Predictions of a model fitted to DFT for possibly hypothetical materials (not calculations).

[ML-r2SCAN+rVV10] La6Hg2RuBr23 (space group P-1): CB1–CB2 separation within the CBM spin channel = 0.60 eV
[ML-r2SCAN+U] CuMg4O5 (space group P1): CB1–CB2 separation within the CBM spin channel = 2.50 eV